At the ML-r²SCAN level, a (1 2 2)-oriented surface of CrSi₃V₁₂ (Pmmm, #47) shows a vacuum work function of 4.02 eV.

At the ML-r2SCAN+rVV10 with HSE06 band edges level, cubic RuS₂ (100) with a tetragonal SnO₂ (100) overlayer, coincidence cell 2 shows a valence band step from RuS₂ to SnO₂ of -1.86 eV.

At the ML-G0W0 with spin-orbit coupling level, Ba₃Ca₃P₁₅Sb (P2₁, #4) shows a predicted E_g of 1.84 eV.

At the ML-r2SCAN with hybrid band edges level, a Tb₀.₇P₀.₃Se₁.₁N₀.₄₇/GaN stack (remark: a learned potential made the glass; this method failed a lab check; 4f levels left out) shows a conduction band offset (Tb₀.₇P₀.₃Se₁.₁N₀.₄₇ relative to GaN) of 1.08 eV.

At the ML model of a dielectric-dependent hybrid + spin-orbit coupling level, the β-Ga₀.₅Al₁.₅O₃–β-AlGaO₃ heterointerface on a (2̄01) β-Ga₂O₃ substrate (remark: this method failed a lab check) shows a conduction band step from β-Al₁.₅Ga₀.₅O₃ to β-AlGaO₃ of -0.38 eV.

According to ML-r2SCAN+rVV10, the (010) surface of Ba3Sr3Pt3Au2 (Aem2) has a γ_surf of 0.54 J m⁻².

At the ML-r²SCAN level, Co₃Cr₂GaNi₁₇ (C222, #21) shows an E_form of -0.01 eV/atom.

According to ML-r2SCAN+rVV10, Mg (101̄0)/ML SnO has a work per unit area to rigidly separate the interface of 0.37 J m⁻².

At the ML-r²SCAN level, FeNi₄O₁₂Rh₁₀Ta (Pmc2₁, #26) shows a plasma energy ħω_p of 2.32 eV.

According to ML-r²SCAN, amorphous Si₂₈.₈B₃.₄Y₂.₁O₆₅.₈ (remark: a learned potential made the glass) has an ε_s of 4.31.

At the ML-LDA level, BaCo₂Ga₃ (Cmcm, #63) shows a predicted E_g of 0.00 eV.

At the ML-r2SCAN+rVV10 level, CdGePSb (Cc, #9) shows an electron band mass of 0.061 m₀.

At the ML-r²SCAN level, amorphous Hf₁₅.₇P₁₅.₁O₆₉.₂ (remark: a learned potential made the glass) shows an ε_s of 9.0.

At the ML-r2SCAN+rVV10 level, tetragonal NbP (001)/trigonal ZrSe₂ (0001) (remark: this method failed a lab check) shows an interfacial work of separation of 2.03 J m⁻².

According to ML-r2SCAN+rVV10, CdI (P3̄m1, #164) has a hole effective mass m_p* of 0.70 m₀.

According to ML-r²SCAN, tungsten dinitride (WN₂) (P6₃/mmc, #194) (remark: without LO-TO splitting) has an ω_max(Γ) of 1045 1/cm.

At the ML-r2SCAN+U level, Cl₅Co₆F₁₀Na₃ (C2, #5) shows a G of 19.7 GPa.

At the ML-r²SCAN level, a (1 0 0)-oriented surface of Ge₃La₂Y₂ (I2₁3, #199) shows a γ_surf of 1.10 J m⁻².

According to ML-r2SCAN+rVV10, the (311) surface of HfGe12 (Fm-3m) has a γ_surf of 1.21 J m⁻².

At the ML-r2SCAN+rVV10 with HSE06 band edges level, a film of CuAu (101) on NaTaO₃ (001) shows an electron injection barrier of 0.45 eV.

At the ML-r²SCAN level, a (1 1 0)-oriented surface of aluminum phosphide (AlP) (F4̄3m, #216) shows an ionization potential of 5.95 eV.

At the ML-r2SCAN+rVV10 with HSE06 band edges level, the orthorhombic ZrSi (010)/orthorhombic PdP₂O₆ (010) interface, coincidence cell 2 (remark: this method failed a lab check) shows an electron injection barrier of 2.00 eV.

According to ML-GGA-PBEsol, CGe₂NTi₄ (P3̄m1, #164) has an intrinsic resistivity at 300 K of 18.9 μΩ cm.

According to ML-r2SCAN+D3, amorphous germanium-silicon-selenium-sulfur (38 at.% Ge, 5 at.% Si, 43 at.% Se and 14 at.% S) (remark: a learned potential made the glass) has an energy of formation (E_form) of -0.22 eV/atom.

According to ML-r2SCAN with HSE06 band edges, a gold substitutional on scandium in In₂O₉Sc₄ (P3̄c1, #165) (remark: further charges may be stable) has a trap level E_t − E_v (-/0) of 2.88 eV.

According to ML-r²SCAN, lithium triniobate (LiNb₃O₈) (P2₁/c, #14) has an electron band mass of 3.7 m₀.

According to ML-r²SCAN, CuH₄NSe₄W (P1, #1) has a static dielectric constant ε_0 of 8.1.

At the ML-HSE06 level, Mg on Sr's site in Sr2Zn3O5 (Immm) (remark: further charges may be stable) shows a trap level E_t − E_v (0/+) of 0.12 eV.

At the ML-HSE06 level, amorphous Si₂₅.₁La₁₁.₉Y₂.₈O₃₆.₁N₂₄.₁ (remark: a learned potential made the glass) shows a predicted band gap E_g including band-tail states of 4.24 eV.

At the ML-r2SCAN with HSE06 band edges level, Ti₂AlC deposited on CdZnTe₂ (001) (remark: this method failed a lab check) shows an electron injection barrier of 0.59 eV.

At the ML-HSE06 + spin-orbit coupling level, the GaSb–Cd₀.₂₅Mg₀.₇₅S₀.₃₇₅Se₀.₆₂₅ heterointerface on a (110) InP substrate (remark: this method failed a lab check) shows a valence band step from Cd₀.₂₅Mg₀.₇₅S₀.₃₇₅Se₀.₆₂₅ to GaSb of 2.54 eV.

At the ML-r²SCAN level, Ge₂Rb (Cmmm, #65) shows a predicted E_g of 0.00 eV.